1. tricalcium silicate (Ca₃SiO₅) in I4/mcm, (112) facet, from the bulk band edges: ML-DFT (r2SCAN) ionisation energy 3.2 eV
2. Ca₃FeN₃ (calcium iron nitride) in Cmcm, (010) facet, from the bulk band edges: ML-hybrid DFT (HSE06) ionisation energy 3.1 eV
3. gadolinium pyrogermanate (Gd₂Ge₂O₇) in Pnma, (210) facet, from the bulk band edges: ML-DFT (r2SCAN) ionisation energy 7.2 eV
4. silver triflate (AgCSO₃F₃) in R3̄, (011̄2) facet, from the bulk band edges: ML-hybrid DFT (HSE06) ionisation energy 7.7 eV
5. titanium disulfide (TiS₂) in P6₃22, (213̄0) facet, from the bulk band edges: ML-hybrid DFT (HSE06) ionisation energy 6.3 eV
6. copper sulfate (CuSO₄) in P2/c, (110) facet, from the bulk band edges: ML-hybrid DFT (HSE06) ionisation energy 9.4 eV
7. Cd2PdCl8 in C2/m, (021) surface, from the bulk band edges: ML-hybrid DFT (HSE06) ionisation energy 8.6 eV
8. Ba₂Y₂O₅ (barium yttrium oxide) in Pbam, (110) facet, from the bulk band edges: ML-DFT (r2SCAN) ionisation energy 3.8 eV